# ML estimates for possibly hypothetical materials

Q: What does ML-r2SCAN meta-GGA give for monoclinic MnV$_2$Se$_4$ (space group C2/m) (at a temperature of 300 K)?
A: The lattice contribution to thermal conductivity in the isotopically pure limit is 4.1 W/mK.

Task: estimate the ML-r2SCAN+rVV10 result for monoclinic Ba$_5$CaSe$_6$ (space group C2/m) (at a temperature of 300 K).
Answer: lattice contribution to thermal conductivity in the isotopically pure limit 4.3 W/mK

Task: estimate the ML-r2SCAN+rVV10 result for orthorhombic Li$_3$YGe$_4$Te$_2$Se$_5$ (space group Pmc2$_1$).
Answer: isotopically pure average lattice thermal conductivity at 300 K (r2SCAN, BTE) 1.58 W/mK

Q: What does ML-r2SCAN+rVV10 give for Sr2MnAs2 (space group Ibam) (at 300 K)?
A: The lattice contribution to thermal conductivity in the isotopically pure limit is 2.84 W/mK.